Surrogate-model predictions

formula, symmetry, case, functional, pair binding energy (positive if bound) for (In_Ga–La_Ga)^+ from In_Ga^0 + La_Ga^+ [eV]
beta-Ga2O3, "C2/m, monoclinic", La–In defect pair (La_Ga–In_Ga), ML-HSE06 hybrid DFT, 0.01